ML-estimated mean atomic volume of Pb₃ErK₃H₂O₁₀ at 300 K: 15.3 Å³
ML-estimated highest phonon frequency of MnO<sub>4</sub>S<sub>2</sub> at 300 K: 1100 wavenumbers
ML-estimated formation enthalpy per atom of F<sub>22</sub>K<sub>6</sub>Pb<sub>3</sub>Si at 300 K: -2.67 eV/atom
ML-estimated band gap of AgAl<sub>0.9</sub>Ga<sub>0.1</sub>Te<sub>2</sub> at 300 K: 2.01 eV
ML-estimated highest phonon frequency of FeSb<sub>3</sub>Ti<sub>5</sub> at 300 K: 290 wavenumbers
ML-estimated θ_D of LiMgO at 300 K: 660 K
ML-estimated work function Φ of Ge<sub>2</sub>Se<sub>6</sub>Sn (#146) at 300 K: 8.18 eV
ML-estimated linear thermal expansivity of CsScSe<sub>2</sub> at 300 K: 21.3 10⁻⁶ K⁻¹
ML-estimated zero-frequency dielectric constant of Y2Ir4O11 at 300 K: 23.5
ML-estimated band gap of CdGeNa<sub>2</sub>S<sub>4</sub> at 300 K: 2.57 eV
ML-estimated high-frequency dielectric constant of As<sub>2</sub>GeSe<sub>6</sub> at 300 K: 15
ML-estimated θ_D of SrAg<sub>0.92</sub>Na<sub>0.08</sub>Bi at 300 K: 170 K